# Approximate values from a learned model for possibly hypothetical materials

With ML-r2SCAN, we obtain for LiMg2SbP (P2_1) a G-modulus of 23.3 GPa.
With ML-r2SCAN, we obtain for NaCo3O6 (I4_1/amd) a G-modulus of 44.4 GPa.